# Approximate values from a learned model

1. Y2WB6 (space group P6/mmm, No. 191): ML-r2SCAN density of states at the Fermi energy 0.125 per eV per atom